PdSe$_{4}$Te [P2/m, monoclinic] by ML-r2SCAN+rVV10 => predicted band gap 0.00 eV